compound; space group; case; method; result
Mo2ZnK2O8; P-3m1, No. 164; (10-12)-oriented surface; an ML model of the study of adsorption in HSE06 (starting from r2SCAN's structures); E_ads(H) from HSE06 0.7 eV
Lu3Fe4Ge4; Immm; -; ML-r²SCAN; E_form -0.5 eV per atom
GaLaSi2; P6/mmm, No. 191; Si and Ga on each other's sites, charge: 0; ML-r2SCAN+rVV10; site-exchange energy for two neighboring atoms 0.3 eV
Cu3CsS4; I-42m, No. 121; -; ML-GW (G0W0 from r2SCAN); estimated bandgap energy 0.3 eV
NiSc4Te; Pnma, No. 62; -; ML-r2SCAN+rVV10; modulus of rigidity 39 GPa
Ir2Sn16Ag14ScSr7; Cm, No. 8; Ag and Sn on each other's sites, charge: 0; ML-r²SCAN; site-exchange energy for two neighboring atoms 0.1 eV
Ga2TaO3; Pc; -; ML-PBEsol; bulk modulus K 82 GPa
AuCa2Ge; Cmcm, No. 63; -; ML-r²SCAN; bulk modulus K 50 GPa